According to ML-HSE06 + spin-orbit coupling, the junction between Zn0.25Cd0.75Te and Cd0.25Mg0.75Te (substrate: MgTe(001)) (remark: this method failed a lab check) has an electron barrier from the first layer into the second of 0.61 eV.

According to ML-HSE06 + spin-orbit coupling, the junction between AlAs and GaAs0.9375P0.0625 (substrate: GaP(001)) (remark: this method failed a lab check) has an electron barrier from the first layer into the second of 0.46 eV.

According to ML-HSE06 + spin-orbit coupling, the junction between GaAs and In0.1875Ga0.8125As0.1875P0.8125 (substrate: In0.3125Ga0.6875P(001)) (remark: this method failed a lab check) has an electron barrier from the first layer into the second of 0.22 eV.

At the ML-HSE06 + spin-orbit coupling level, the junction between Al0.9375Ga0.0625P0.75Sb0.25 and Al0.75Ga0.25As0.875P0.125 (substrate: GaAs(001)) (remark: this method failed a lab check) shows an electron barrier from the first layer into the second of 0.28 eV.